F-43m ZnTe(110) on C2/c GdNbO4(010); ML-r2SCAN+rVV10 (remark: this method failed a lab check); work of separation: 0.31 J/m²
IrO₂(110) [P4₂/mnm]/SrOsO₃(100) [Pm3̄m] interface, fit 2; ML-r2SCAN+rVV10 (remark: this method failed a lab check); work of separation: 2.83 J/m²
TlInSe₂(100) [I4/mcm]/Sc₂S₃(001) [Fddd] interface; ML-r2SCAN+rVV10 (remark: this method failed a lab check); work of separation: 0.41 J/m²
Ga(111) [Cmce]/CdZnTe₂(100) [P4̄m2] [zincblende (110)] interface; ML-r2SCAN+rVV10 (remark: this method failed a lab check); work of separation: 0.69 J/m²
Pm-3m LaPb3(111) on P3121 Te(10-10); ML-r2SCAN+rVV10 (remark: this method failed a lab check); work of separation: 0.91 J/m²
F-43m InAs(110) on R-3m TlSbTe2(0001); ML-r2SCAN+rVV10 (remark: this method failed a lab check); work of separation: 0.36 J/m²
AlN(112̄0) [P6₃mc]/Ba₃TiS₅(001) [I4/mcm] interface; ML-r2SCAN+rVV10 (remark: this method failed a lab check); work of separation: 0.86 J/m²
V₂B₃(111) [Cmcm]/KPrO₂(101̄4) [R3̄m] interface; ML-r2SCAN+rVV10 (remark: this method failed a lab check); work of separation: 1.23 J/m²
Fm-3m CrN(100) on Ia-3 Sc2O3(110); ML-r2SCAN+rVV10 (remark: this method failed a lab check); work of separation: 1.51 J/m²
NbSi₂(101̄0) [P6₂22]/TiGe₂(010) [Fddd] interface; ML-r2SCAN+rVV10 (remark: this method failed a lab check); work of separation: 2.75 J/m²
I41/a BaWO4(101) on R-3 MgTiO3(10-14); ML-r2SCAN+rVV10 (remark: this method failed a lab check); work of separation: 0.72 J/m²
SnO(001) [P4/nmm]/NaF(100) [Fm3̄m] interface; ML-r2SCAN+rVV10 (remark: this method failed a lab check); work of separation: 0.21 J/m²